# Predictions of a model fitted to DFT for real and hypothetical materials (not simulated directly)

Calculations on MnInF6 (C2/c) with ML-r2SCAN+U yield an electron effective mass m* of 4 mₑ. With ML-HSE, we obtain for HfTi2Se (P1) an estimated bandgap energy of 0.0 eV. With ML-r²SCAN, we obtain for a neutral S vacancy in Li2CdGeS4 (I-42m) (S-rich) an energy of formation of 2.3 eV. Calculations on melt-quenched amorphous Ta–Ti–Nb–O (22 at.% Ta, 5.3 at.% Ti, 2.1 at.% Nb and 70.7 at.% O) with ML-r2SCAN+rVV10 (remark: a learned potential made the glass) yield a per-atom formation energy of -3.1 eV atom⁻¹. Calculations on O_{i} in HfGeO4 (I41/amd) with ML-r2SCAN with HSE06 band edges (remark: further charges may be stable) yield an ε(0/-) − Ev of 3.0 eV. With ML-r²SCAN, we obtain for SrCaMgTeO6 (Pc) an effective mass of a hole (m*h) of 5 mₑ. With ML-r2SCAN+rVV10 with HSE06 band edges, we obtain for monolayer α-In2Se3 (tetrahedral In down) on Ti2CCl2 (remark: this method failed a lab check) an electron injection barrier of 0.7 eV. With an ML model of a learned potential, we obtain for melt-quenched amorphous Si–Ti–Y–O (30.5 at.% Si, 1.7 at.% Ti, 1.3 at.% Y and 66.4 at.% O) a density ρ of 2.3 g/cm^3. Calculations on CdCaSe2 (P4/mmm) with ML-r²SCAN yield a G of 33 GPa. With ML-r²SCAN, we obtain for V5O12 (011) (P1) (from the bulk band edges) an ionization energy of 7.4 eV. With ML-r2SCAN+rVV10, we obtain for melt-quenched amorphous SiB10.833C4.833 (density 2.803 g/cm³) (remark: a learned potential made the glass) a per-atom formation energy of 0.3 eV atom⁻¹. Calculations on Ga2Cu (110) (I41/amd) with ML-GGA-PBEsol yield a vacuum work function of 4.4 eV.